Formula & Symmetry & Theory & Result \\
\hline
BaGa3Bi & Imma & ML-r2SCAN+rVV10 & intraband plasma frequency 4.02 eV \\
Y₃RhZn₈ & R3m & ML-DFT (r2SCAN) & intraband plasma frequency 2.55 eV \\
LaTaRu & P4/nmm & ML-DFT (r2SCAN) & intraband plasma frequency 4.42 eV \\
Hf₃IrCu₂ & P3̄m1 & ML-DFT (r2SCAN) & intraband plasma frequency 3.49 eV \\
Pu₅PSe₄ & Immm & ML-DFT (r2SCAN) & intraband plasma frequency 1.26 eV \\
Nb3CoC & Cmcm & ML-DFT (r2SCAN) & intraband plasma frequency 2.50 eV \\
Zr₂CuAl & Fm3̄m & ML-DFT (r2SCAN) & intraband plasma frequency 3.06 eV \\
YAl₇Ir₂Pd₇Au₁₈ & P2/m & ML-DFT (r2SCAN) & intraband plasma frequency 4.33 eV \\
Ta13Mn8Nb3Cr14 & P3 & ML-DFT (r2SCAN) & intraband plasma frequency 2.40 eV \\
Mg₂TaNb₃N₆ & C2/m & ML-DFT (r2SCAN) & ħω_p (r²SCAN) 2.31 eV \\
BaMg₂Zn & Cmcm & ML-DFT (r2SCAN) & intraband plasma frequency 3.46 eV \\
LaSbNiC₂ & P1 & ML-DFT (r2SCAN) & intraband plasma frequency 1.87 eV \\
Zr₃AlZn₂₉Bi₆Pt₃ & P4/mmm & ML-DFT (r2SCAN) & intraband plasma frequency 3.47 eV \\
WNiB & Pnma & ML-DFT (r2SCAN) & intraband plasma frequency 3.32 eV \\
Sc₅PTe₅ & C2/m & ML-r2SCAN+rVV10 & intraband plasma frequency 2.88 eV \\
Mn₄Ga₂₁GeAuC₅ & P1 & ML-DFT (r2SCAN) & intraband plasma frequency 2.20 eV \\